Machine-learning estimates, not calculations

Task: estimate the ML-estimated HSE06 result for one Ni atom in place of a host Hf atom in the first coordination shell of the Zr_Hf substitutional defect in monoclinic HfO2 (remark: shallow levels aren't counted).
Answer: thermodynamic charge transition level (-1/-2) from the valence band 1.7 eV